Output of a DFT surrogate for real and hypothetical materials

With ML-r2SCAN+rVV10 with HSE06 band edges, we obtain for gallium phosphide (110) with an antimony selenide (100) overlayer a valence band discontinuity ΔE_v (positive if higher in Sb2Se3) of -0.4 eV.